Surrogate-model predictions

Crystal	Functional	Remark	Ideal work of separation (W_sep) [J m⁻²]
PdTe(10-10) (P6_3/mmc) grown on ZnSnP2(110) (I-42d)	surrogate r2SCAN+rVV10	this method failed a lab check: work of separation	1.07
CuAl2(101) (I4/mcm) grown on KO(111) (Cmce)	surrogate r2SCAN+rVV10	this method failed a lab check: work of separation	0.48
Rh(111) (Fm-3m) grown on Hf2Si(211) (I4/mcm)	surrogate r2SCAN+rVV10	-	5.28
Zr5Al3C(0001) (P6_3/mcm) grown on Cr2O3(0001) (R-3c)	surrogate r2SCAN+rVV10	this method failed a lab check: work of separation	3.52
V3B2(110) (P4/mbm) grown on VB2(10-11) (P6/mmm)	surrogate r2SCAN+rVV10	-	5.67
Cu(111) (Fm-3m) grown on Ba2TiSi2O8(100) (P4bm)	surrogate r2SCAN+rVV10	this method failed a lab check: work of separation	0.74
BN(111)A (F-43m) grown on TlBiTe2(0001) (R-3m)	surrogate r2SCAN+rVV10	-	0.51
Fd-3m LuRh2(100) on Fm-3m AgBr(100)	surrogate r2SCAN+rVV10	this method failed a lab check: work of separation	2.01
Pd3Sn(111) (Pm-3m) grown on TaO2(110) (P4_2/mnm)	surrogate r2SCAN+rVV10	-	1.5
GeSe(100) (Pnma) grown on Cu2HgSiTe4(110) (I-42m)	surrogate r2SCAN+rVV10	-	0.36
YMg(110) (Pm-3m) grown on Mo2C(010) (Pbcn)	surrogate r2SCAN+rVV10	-	3.61
ScB2(0001) (P6/mmm) grown on BaSe3(100) (P-42_1m)	surrogate r2SCAN+rVV10	this method failed a lab check: work of separation	3.83
Cr(100) (Im-3m) grown on Ba3TiS5(001) (I4/mcm)	surrogate r2SCAN+rVV10	this method failed a lab check: work of separation	0.89
Ru2Si(010) (Pnma) grown on B6As(10-11) (R-3m)	surrogate r2SCAN+rVV10	this method failed a lab check: work of separation	3.66
Fm-3m ScSe(100) on Fm-3m Pd(111)	surrogate r2SCAN+rVV10	-	3.05
PdGe(011) (Pnma) grown on CrSb(0001) (P6_3/mmc)	surrogate r2SCAN+rVV10	-	1.78